formula, method, remark, Young's modulus [GPa]
amorphous Zr65Hf26Si5Al4 oxynitride with 34% N, ML-r²SCAN+rVV10, a learned potential made the glass, 150
amorphous Sb29As13Te58, ML-r²SCAN+rVV10, a learned potential made the glass, 20.9
glassy As66Te34 (at.%), ML-r²SCAN+rVV10, a learned potential made the glass, 22.3
glassy (In2O3)0.429(SnO2)0.271(ZnO)0.243(SiO2)0.057, ML-r²SCAN+rVV10, a learned potential made the glass, 108
glassy Si0.47Hf0.29Zr0.24O1.825N0.117, ML-r²SCAN+rVV10, a learned potential made the glass, 101
glassy (La2O3)0.302(ZrO2)0.413(Al2O3)0.206(Sc2O3)0.079, ML-r²SCAN+rVV10, a learned potential made the glass, 107
amorphous Al58B42 oxynitride with 21% N, ML-r²SCAN+rVV10, a learned potential made the glass, 128
glassy As16Te27Se57 (at.%), ML-r²SCAN+rVV10, a learned potential made the glass, 15.4
glassy Ge36Si17Te47 (at.%), ML-r²SCAN+rVV10, a learned potential made the glass, 31.2
glassy Si0.76B0.24O1.276N0.403, ML-r²SCAN+rVV10, a learned potential made the glass, 84
glassy Si0.63Ba0.37O0.473N0.771, ML-r²SCAN+rVV10, a learned potential made the glass, 84
glassy (SnO2)0.67(ZnO)0.231(Ga2O3)0.055(In2O3)0.044, ML-r²SCAN+rVV10, a learned potential made the glass, 122
glassy Hf0.93In0.07O0.786N0.786, ML-r²SCAN+rVV10, a learned potential made the glass, 162
glassy Sb7Te84Se9 (at.%), ML-r²SCAN+rVV10, a learned potential made the glass, 19.2
glassy (Al2O3)0.325(MgO)0.583(ZrO2)0.093, ML-r²SCAN+rVV10, a learned potential made the glass, 135
glassy Ta0.47Si0.32Zr0.14Na0.07O1.657N0.316, ML-r²SCAN+rVV10, a learned potential made the glass, 97
glassy (TiO2)0.57(GeO2)0.43, ML-r²SCAN+rVV10, a learned potential made the glass, 83
glassy (Nb2O5)0.542(Ta2O5)0.153(TeO2)0.186(ZnO)0.119, ML-r²SCAN+rVV10, a learned potential made the glass, 70
melt-quenched amorphous Ni82Ti12B6 (at.%), ML-r²SCAN, a learned potential made the glass; the modulus is about 15% above a fully relaxed glass's, 128
amorphous Te60Ba20P20 oxide, ML-r²SCAN+rVV10, a learned potential made the glass, 38.3
glassy Ga13Ge32Te36Se19 (at.%), ML-r²SCAN+rVV10, a learned potential made the glass, 28.2
glassy (TiO2)0.99(Bi2O3)0.01, ML-r²SCAN+rVV10, a learned potential made the glass, 123
amorphous Al74P26 oxynitride with 42% N, ML-r²SCAN+rVV10, a learned potential made the glass, 176
a-Hf14.9Al13.8La9.6O55.6N6.2, ML-r²SCAN+rVV10, a learned potential made the glass, 121